Estimates, from a fitted model

# ML-estimated second-order elastic constant C11 [GPa]; ML-estimated volume per atom [Å³]; ML-estimated formation enthalpy [eV/atom]; ML-estimated bulk modulus B [GPa]
Y2PtAl4Ge2: 155 19.31 -0.83 98
Sm0.9Tb0.1: 58 33.1 -0.06 37.0
Mo3Sb4Te3: 163 23.1 -0.21 96
K3Na3Mo3H2O13: 62 15.26 -2.03 31.1
Tb2Y3I15: 30.3 42.3 -1.60 14.4
La1.94Sr0.06CuO4: 253 13.83 -2.96 137
Al0.69Sc0.31N: 305 11.17 -1.73 165
MnO3F: 28.9 12.82 -1.21 17.6
CsMgF3: 84 16.58 -3.56 44.4
Mg3NbTl3Te3Se4: 55 28.1 -0.82 30.3
Ta0.84Nb0.16: 264 18.01 -0.03 191
KLiMoO4: 54 16.47 -2.25 27.0
Tb2Ti2S7: 134 19.76 -1.86 88
EuZn4: 90 19.77 -0.30 54
Te0.9W0.1O2: 74 14.52 -1.24 51
AlNi0.85Ge0.15: 237 12.95 -0.58 145
Ag6PO5I: 85 16.32 -0.89 64
Nb2.77Sb1.23: 245 19.04 -0.35 150
Li0.5Na0.5Br: 39.4 24.1 -1.85 22.4
BaKF3: 77 20.4 -3.67 40.1
Ti0.53Ni1.47: 301 11.71 -0.45 194
BaNaF3: 101 15.58 -3.71 55
Ga2MoAs2S10: 42.8 24.3 -0.48 19.7
Fe2.925Ca0.081Mg0.069Al1.881B0.019Si3O12: 304 9.58 -2.75 178
MgGaCu2: 119 14.00 -0.16 93
Al0.17Y0.83N: 276 13.89 -1.79 164
Hf0.67Ho0.33O1.909: 319 12.25 -3.88 175
Rb3NaAl2O8 (P-3m1): 92 15.49 -2.04 51
GaK3: 9.8 51.4 -0.04 6.8
Hf2Ho2S7: 142 21.3 -2.04 84
Ba3MgV2O9 (No. 221): 182 13.91 -3.07 102
YFe11Zr: 187 13.87 -0.10 126